Surrogate-model predictions

We ran ML-predicted r2SCAN+rVV10 on Ir (110) deposited on Cu₂CdSiSe₄ (010) (remark: this method failed a lab check: work of separation) and found that its separation work is 1.93 J/m2.

We ran ML-predicted r2SCAN+rVV10 on NbTe₄ (110) deposited on NiSi₂ (110) and found that its separation work is 0.65 J/m2.